Estimated by a model fitted to DFT

| formula | functional | work per unit area to separate the interface into two free surfaces [J/m2] |
|---|---|---|
| P6_3/mmc Mg (0001) grown on I4/m Nb4N5 (100) | ML-estimated r2SCAN+rVV10 | 2.09 |